Estimates for ideal, clean interfaces

surrogate r²SCAN+rVV10 gives Hf(0001) on Sr-ended SrZrO3(010) (orthorhombic perovskite structure) (remark: this method failed a lab check: a work of adhesion's change between two substrates) a work of separation (WoS) of 1.33 J/m2.

surrogate r²SCAN+rVV10 gives Pm-3m AuZn(110) on Cmcm InBr(010) (remark: this method failed a lab check: work of separation) a work of interfacial separation of 0.73 J/m2.

surrogate r²SCAN+rVV10 predicts that Sb₂Te₃ (0001)/CaMg₂Bi₂ (0001) has a work of interfacial separation of 0.41 J/m2.

surrogate r²SCAN+rVV10 gives SrHg (100)/LaCuOSe (102) (remark: this method failed a lab check: work of separation) a work of interfacial separation of 1.11 J/m2.